non-crystalline 85.1SiO$_{2}$·10.3Ta$_{2}$O$_{5}$·4.6Al$_{2}$O$_{3}$ by ML-r²SCAN+rVV10 (remark: a learned potential made the glass) => formation energy -2.97 eV/atom
Cu2HgSiS4 in Pmn21, Rh on Hg's site by ML-DD-RSH-CAM (remark: further charges may be stable) => transition level above valence band (0/-1) 2.05 eV